Estimates for ideal, clean interfaces

Compound  Functional  Remark  Work of separation [J/m²]
cubic PdCu3 (100)/monoclinic V2O5 (001) interface  ML-estimated r2SCAN+rVV10  this method failed a lab check: work of separation  1.32
hexagonal MoC (10-10)/orthorhombic FeAl3Si2 (001) interface  ML-estimated r2SCAN+rVV10  -  3.47